These calculated values have been blurred a little, so none is exact.

Turning to Sb2S3(100) (Pnma) deposited on TlF(100) (Pbcm), the approximate r2SCAN+rVV10 work of separation amounts to 0.14 J/m².
Q: What is the approximate DFT-r2SCAN top of the highest hop in which the guest moves for vacancy-mediated Ga diffusion on the Si sublattice in 4H-silicon carbide (charge state -2, unpaired electrons: 3) (remark: The lowest form has the vacancy as far from the guest as the definition allows, so they may repel, and be kept together only by the definition; At the lowest form or the saddle a carrier is only weakly bound, and spreads over much of the supercell; If the spin changes on the way, to 1 unpaired electrons, the barrier in r2SCAN could be as low as 3.64 eV; If the spin changes on the way, to 1 unpaired electrons, the barrier in HSE06 could be as low as 3.52 eV)? A: 3.4 eV.
The approximate DFT-r2SCAN result for the segregation energy (from the interior of Si0.25Ge0.75) of interstitial Li at the Ge/Si0.25Ge0.75(001) interface (0.79×10¹⁴ atoms/cm²) (remark: the alloy is an ordered stand-in) is about -0.02 eV.
In this work, the binding energy (positive if they attract) (between neutral defects) for a Fe–P defect pair (Fe_Ga–P_N) in wurtzite gallium nitride (P63mc) at the approximate DFT-HSE06 level is 0.3 eV.
Applied to a vacancy of O next to a vacancy of O in cubic Y2O3 (Ia-3), approximate DFT-r2SCAN gives the lowest energy found relative to the nearest pair (charge +4, 4.87 Å apart) as -0.27 eV.
If approximate DFT-HSE06 is used for a P–vacancy defect pair (P_Si–v_O) in hafnon (hafnium silicate) (remark: some electrons of P_Si(-5) may be the host's own; P_Si(-5) may not be converged; some electrons of v_O(-3) may be the host's own), the resulting binding energy (positive if they attract) (Fermi level at the conduction band's bottom) is about -1.07 eV.
The entry for a BiInO3(110) (Pna21)/MgS(100) (Fm-3m) stack records the approximate r2SCAN+rVV10 with HSE06 band edges conduction offset (film less substrate) as -0.7 eV.
Estimated binding energy (positive if they attract) (between neutral defects) for a Nb–Y defect pair (Nb_Hf–Y_Hf) in baddeleyite-type hafnium oxide (approximate DFT-HSE06): 3.09 eV.
The approximate r2SCAN+rVV10 result for the unrelaxed work of separation of the 1L MoSSe (S side down)/HfN(100) interface is 1.62 J/m².
The approximate r2SCAN+rVV10 with HSE06 band edges number for the conduction offset (film less substrate) of a BN(110) (F-43m)/YPtSb(110) (F-43m) stack is about 1.12 eV.
Going by approximate PBE0, the binding energy (positive if they attract) (C_N(-1) + v_N(-2) → C_N–v_N(-3)) for a C–vacancy defect pair (C_N–v_N) in beta-silicon nitride (P63/m) should be -0.65 eV.
The short answer is that the approximate DFT-r2SCAN segregation energy (from the interior of Al0.5Ga0.5As) for the Al0.5Ga0.5As/GaAs(001) heterostructure with an interfacial As atom replaced by Bi (0.78×10¹⁴ atoms/cm²) is -0.2 eV.
In this work, the transition level below conduction band (+2/+1) for a vacancy–vacancy defect pair (v_Be–v_Be) in wurtzite beryllium oxide (P63mc) (remark: v_Be–v_Be(+2) can rearrange into a lower defect; v_Be–v_Be(+1) can rearrange into a lower defect; the host may rearrange around v_Be–v_Be(+1); v_Be–v_Be can rearrange into a lower defect) at the approximate DFT-HSE06 level is 9.51 eV.
